Rough figures, taken from calculations and perturbed at random

When interstitial H beside a missing N atom in cubic BN is calculated with approximate HSE06 (remark: v_N–H_i(-1) can rearrange into a lower defect; v_N–H_i can rearrange into a lower defect; v_N can rearrange into a lower defect), the binding energy (positive if they attract) (Fermi level at the conduction band's bottom) is 2.98 eV.

We ran approximate HSE06 on W at a site normally held by In adjacent to Ga on the In sublattice in bixbyite In2O3 and found that its binding energy (Fermi level at mid-gap) is 0.28 eV.

We ran approximate HSE06 on Ga on Ge's site next to Sb on Ge's site in rutile GeO2 (space group P42/mnm) and found that its Fermi-level-dependent binding energy at the conduction band's bottom is 0.41 eV.

When the Ti_Mg substitutional defect directly beside the Na-on-Mg substitution in MgO (space group Fm-3m) is calculated with approximate HSE06, the binding energy of the pair in charge state +1 is 0.84 eV.

We ran approximate HSE06 on the O-on-S substitution next to a vacant Mo site in 2H-MoS2 (space group P63/mmc) and found that its fixed-charge binding energy (q = 0) is 0.33 eV.

When Nb on Hf's site next to a vacancy of O in monoclinic HfO2 (space group P21/c) is calculated with approximate HSE06, the binding energy of the complex formed via Nb_Hf(+1) + v_O(+2) → Nb_Hf–v_O(+3) is -0.31 eV.

We ran approximate HSE06 on a complex of zinc on the tin site and a V_O vacancy in tetragonal rutile SnO2 and found that its binding energy (Fermi level at mid-gap) is 2.4 eV.

We ran approximate HSE06 on the Cl_O-F_i pair in monoclinic ZrO2 (space group P21/c) (remark: F_i can rearrange into a lower defect) and found that its binding energy at E_F = mid-gap is 0.54 eV.

When Ga in place of one Si atom paired with a Cu atom at an interstitial site in alpha-quartz SiO2 (space group P3221) is calculated with approximate HSE06, the binding energy for all-neutral constituents is 6.13 eV.

When a nearest-neighbor pair of Si replacing a Hf atom and a Si_Hf substitution in HfZrO4 (space group Pc) (an ordered alloy) is calculated with approximate HSE06, the fixed-charge binding energy for Si_Hf(0) + Si_Hf(0) → Si_Hf–Si_Hf(0) is 0.67 eV.

When the S_As-Zn_Ga complex in zinc-blende GaAs is calculated with approximate HSE06, the neutral complex dissociation energy is 1.72 eV.

We ran approximate HSE06 on Al on Si's site next to a vacancy of Si in silicon and found that its charge-conserving binding energy for Al_Si(-1) + v_Si(+2) → Al_Si–v_Si(+1) is 1.84 eV.

We ran approximate HSE06 on La on Al's site next to a vacancy of Al in α-Al2O3 (remark: La_Al–v_Al can rearrange into a lower defect; v_Al can rearrange into a lower defect) and found that its pair binding energy at total charge -1 is 2.13 eV.

We ran approximate HSE06 on the Be_Al-Hf_Al complex in wurtzite AlN and found that its binding energy of the -1 complex is 0.49 eV.

When Fe replacing a Ga atom beside Be at a Ga site in wurtzite GaN is calculated with approximate HSE06, the binding energy when E_F lies at the valence band's top is 0.18 eV.

We ran approximate HSE06 on a Nb_Ti substitution beside substitutional Ga on the Ti sublattice in rutile TiO2 (space group P42/mnm) (remark: sensitive to the host's soft mode) and found that its binding energy (positive if they attract) (Ga_Ti(-1) + Nb_Ti(0) → Ga_Ti–Nb_Ti(-1)) is 0.2 eV.